Output of a DFT surrogate for materials that may not exist (not first-principles results).

We ran ML-r2SCAN on a dilute Ba solute in W in Im-3m and found that its solution energy relative to the elemental solute is 7.27 eV.

When hexagonal La3Al3SiPt3 in P6/mmm is calculated with ML-r2SCAN, the resistivity ρ at 300 K is 60 μΩ·cm.

We ran ML-r2SCAN+rVV10 on Au(111) on RuO2(110) (rutile structure) (remark: this method failed a lab check) and found that its work of separation W_sep is 1.20 J m-2.

When a-Sb44Ag6Se50 is calculated with ML-r2SCAN+rVV10 (remark: a learned potential made the glass), the Young's modulus (Y) is 22.3 GPa.

We ran ML-r2SCAN on phosphorus in copper at 650 K and found that its free energy of solute segregation to grain boundaries is -0.85 eV.

We ran ML-r2SCAN on Nb5Si3 on 4H-SiC(0001) and found that its interfacial energy per unit area (γ_int) is 2.48 J m-2.

We ran ML-r2SCAN+rVV10 on the hexagonal zirconium monotelluride (10-11)/hexagonal tungsten carbide (10-10) interface (remark: this method failed a lab check) and found that its work of separation W_sep is 3.42 J m-2.

When a cubic RuO2(210) slab in Pa-3 is calculated with ML-RPBE, the O adsorption energy (RPBE) is 1.55 eV.

When a rhombohedral Ag2MgS2(01-15) slab in R-3m is calculated with ML-r2SCAN+rVV10, the surface energy σ is 0.59 J m-2.

When monoclinic ZrGeS2O2 in P2_1/c is calculated with ML-G0W0 with spin-orbit coupling, the predicted energy gap is 3.32 eV.

When the In0.4375Al0.1875Ga0.375As0.25P0.75/In0.1875Al0.8125As interface on Si0.25Ge0.75(001) is calculated with ML-HSE06 + spin-orbit coupling (remark: this method failed a lab check), the conduction-band offset (In0.1875Al0.8125As minus In0.4375Al0.1875Ga0.375As0.25P0.75) is -0.07 eV.

We ran ML-r2SCAN on an isolated Mn solute atom in bcc Ba and found that its solution energy relative to the elemental solute is 0.96 eV.

When the YIr–diamond(111) interface is calculated with ML-r2SCAN with HSE06 band edges (remark: this method failed a lab check), the barrier height ΦBn is 4.18 eV.

We ran ML-DD-RSH-CAM on N substituting for O (NO) in monoclinic C12H10MgO5S in C2/c (remark: further charges may be stable) and found that its (0/-) thermodynamic transition level above the valence band edge is 2.82 eV.

When a neutral Ba vacancy in Ba7Zr(BrO3)6 in R-3 (Ba-rich) is calculated with ML-r2SCAN, the defect formation enthalpy ΔHf is 8.55 eV.

We ran ML-HSE06 on the (100) surface of Bi2FePdO6 in P-1 (from the bulk band edges) and found that its ionization energy is 5.15 eV.

We ran ML-r2SCAN on a learned potential's paths on O_i migration in tetragonal La4Pt2O in I4/mmm (path: the easiest) and found that its migration barrier is 1.06 eV.

When a hexagonal Zr5Si3C(10-10) slab in P6_3/mcm is calculated with ML-PBEsol, the work function is 4.50 eV.

When a-In22Se61Te17 is calculated with ML-r2SCAN+rVV10 (remark: a learned potential made the glass), the Young's modulus (Y) is 23.8 GPa.

We ran ML-r2SCAN on Ba2ScSbO6 in Fm-3m (at 300 K) and found that its kL (no isotope scattering) is 9.2 W/m-K.

When a-Sb12Si7Se63Te18 is calculated with ML-r2SCAN+D3 (remark: a learned potential made the glass), the formation energy E_f is -0.09 eV atom⁻¹.

We ran ML-r2SCAN on trigonal Y4Cu3Ni6Sn8 in P31m and found that its bulk modulus K is 104 GPa.

We ran ML-r2SCAN+rVV10 on a monoclinic AuTe2Br(130) slab in Cm and found that its work function is 5.34 eV.

When the (01-15) surface of In3Pd2 in R-3m is calculated with ML-r2SCAN, the work function is 4.28 eV.